Machine-learning estimates, not calculations

Formula & Functional & Remark & Ideal work of separation [J m-2] \\
\hline
ZrMo$_{2}$(110)/MnTiO$_{3}$(10$\bar{1}$4) & ML-predicted r2SCAN+rVV10 & this method failed a lab check: work of separation & 2.94 \\
ErMg(110)/BaI$_{2}$(100) & ML-predicted r2SCAN+rVV10 & this method failed a lab check: work of separation & 0.79 \\
CuMnAs(100)/TiW(100) [bcc (100)] & ML-predicted r2SCAN+rVV10 & - & 3.26 \\
P42/nmc ZrO2(101) on P42/mmc PtS(100) & ML-predicted r2SCAN+rVV10 & - & 1.01 \\
YScO$_{3}$(100)/BiFeO$_{3}$(11$\bar{2}$0) & ML-predicted r2SCAN+rVV10 & - & 2.83 \\
R3m GeTe(11-20) on F-43m SiC(110) & ML-predicted r2SCAN+rVV10 & - & 2 \\
Im-3m Mo(110) on Pa-3 RuTe2(100) & ML-predicted r2SCAN+rVV10 & this method failed a lab check: work of separation & 2.54 \\
BaSnO$_{3}$(100)/NaH(100) & ML-predicted r2SCAN+rVV10 & - & 1.51 \\